Machine-learning estimates, not calculations

ML-estimated r²SCAN+rVV10 gives Co (110) (Fm-3m)/Sr2GeSe4 (010) (Ama2) (remark: this method failed a lab check: work of separation) an ideal work of separation of 1.62 J/m^2.
ML-estimated r²SCAN+rVV10 gives Ag2O (110) (Pn-3m)/Ag2MoO4 (111) (Fd-3m) an ideal work of separation of 1.01 J/m^2.
ML-estimated r²SCAN+rVV10 gives CuSe2 (010) (Pnnm)/Si (111) (Fd-3m) (remark: this method failed a lab check: work of separation) an ideal work of separation of 1.76 J/m^2.
ML-estimated r²SCAN+rVV10 predicts that Fm-3m VH2(111) on Im-3m V(110) has an ideal work of separation of 4.38 J/m^2.